Estimated by a model fitted to DFT

{"formula": "monoclinic BiO₂(100) deposited on cubic Ba₂MgWO₆(111)", "xc": "surrogate r2SCAN+rVV10", "work per unit area to separate the interface into two free surfaces [J m⁻²]": 1.5}